ML-DFT (r2SCAN) gives Ga2Ir6Ba in P4/mmm a Poisson ratio of 0.277.
ML-DFT (r2SCAN) predicts that ordered Zr0.5Ti1.5Ir in P4/mmm has a Poisson ratio of 0.301.
ML-DFT (r2SCAN) predicts that Br2IrPtIn4 in Amm2 has a Poisson ratio of 0.313.
ML-DFT (r2SCAN) gives CaY2Zr3N6 in C2/m a Poisson ratio of 0.203.
ML-DFT (r2SCAN) predicts that Mn2Pd4InAl in P4/mmm has a Poisson ratio of 0.369.
ML-DFT (r2SCAN) gives GaCdDy in P63mc a Poisson ratio of 0.205.
ML-DFT (r2SCAN) gives GaMgSr2N in P21/m a Poisson ratio of 0.283.
ML-DFT (r2SCAN) predicts that PdCo5Sc6 in Cmmm has a Poisson ratio of 0.245.
ML-r²SCAN+U gives GdLiK2F6 in Fm-3m a Poisson ratio of 0.278.
ML-DFT (r2SCAN) gives ordered SrAu2In0.5Ga1.5 in C2 a Poisson ratio of 0.367.
ML-r²SCAN+rVV10 predicts that Nb4AuP2S20 in C2/c has a Poisson ratio of 0.274.
ML-DFT (r2SCAN) gives Ga4Mg5Be in P4/mmm a Poisson ratio of 0.337.
ML-DFT (r2SCAN) gives Ir2TaSc in P4/mmm a Poisson ratio of 0.323.
ML-DFT (r2SCAN) gives Co6Ta2MgBa in P2/c a Poisson ratio of 0.303.
ML-r²SCAN+rVV10 predicts that TiTa6Re5 in Cmmm has a Poisson ratio of 0.296.
ML-DFT (r2SCAN) predicts that GaZn2Sr3 in P4/mmm has a Poisson ratio of 0.218.
ML-r²SCAN+rVV10 gives Ba8MoCo3 in R-3m a Poisson ratio of 0.309.
ML-DFT (r2SCAN) gives Rh2K2GeO6 in P63 a Poisson ratio of 0.290.
ML-r²SCAN+U predicts that In2MnSiO6 in R3 has a Poisson ratio of 0.317.
ML-DFT (r2SCAN) gives Be3Ni27Ge6RuRh3 in P3 a Poisson ratio of 0.321.
ML-DFT (r2SCAN) gives PtY2 in P-62m a Poisson ratio of 0.382.
ML-DFT (r2SCAN) predicts that Co2ZnSi in P4/mmm has a Poisson ratio of 0.279.
ML-DFT (r2SCAN) predicts that Dy5Si2BO13 in Pm has a Poisson ratio of 0.299.
ML-r²SCAN+rVV10 gives W22H22CoN8O6Se2 in P-1 a Poisson ratio of 0.280.
ML-DFT (r2SCAN) gives GaV7 in F4132 a Poisson ratio of 0.334.
ML-DFT (r2SCAN) gives Ca2Ge5H8N20 in Cc a Poisson ratio of 0.262.
ML-r²SCAN+rVV10 predicts that AuTaTe4 in P2/m has a Poisson ratio of 0.251.
ML-DFT (r2SCAN) gives Fe3Ta2Ti in P4/mmm a Poisson ratio of 0.301.
ML-DFT (r2SCAN) gives Sn6Ge2Pd3Rh9Au8 in P-3m1 a Poisson ratio of 0.404.
ML-DFT (r2SCAN) gives Ag3Li3BaSe4 in P-1 a Poisson ratio of 0.308.
ML-DFT (r2SCAN) gives MnSr2Se2F2 in P-4m2 a Poisson ratio of 0.273.
ML-DFT (r2SCAN) gives AuGa2In4Se in P-3 a Poisson ratio of 0.352.